Values estimated by a neural network for known or invented materials

ML-HSE06 hybrid DFT predicts that Al3H4F5 (C2/c) has an optical permittivity ε_opt of 2.43.
ML-HSE06 hybrid DFT predicts that non-crystalline Si0.59Ge0.41 (remark: a learned potential made the glass) has a predicted electronic gap not counting tail states of 1.90 eV.